ML-r2SCAN+rVV10 gives LiZn₄Sb₃ (Cc, #9) a predicted band gap of 0.29 eV.